The following values are all machine-learning estimates of the named functional's results, rather than calculations or measurements. Some random noise has been added.

The ML-r2SCAN number for the bulk-to-interface segregation energy of one gold atom in an interstitial position in the interfacial region of AuAl2 (fluorite type)/SiGe(001) (remark: an idealized interface) is -2.7 eV.
For substitutional boron at the junction of ScPd (relaxed from COD 1523179) and Ge(001) (remark: an idealized interface), the interface segregation energy (lowest-energy interface site minus semiconductor bulk site) at the ML-r2SCAN level of theory is -0.61 eV.
Density functional theory with ML-r2SCAN+rVV10 puts the relaxed work of adhesion for In(101) on Al-terminated LiAlO2(101) with a sheet density of 3.6e14 silicon atoms per cm² between them (remark: this method failed a lab check: a work of adhesion's change between two substrates) at 1.0 J m⁻².
For reference, the ML-HSE06 binding energy (positive if they attract) (between neutral defects) for the Au_Si–Zr_Si pair in silicon-I is 0.9 eV.
